formula & symmetry & method & product of resistivity and electron mean free path along the most favourable axis [×10⁻¹⁶ Ω m²] \\
\hline
Mg$_{2}$TaIn & P4/mmm, No. 123 & ML-r2SCAN & 16.3 \\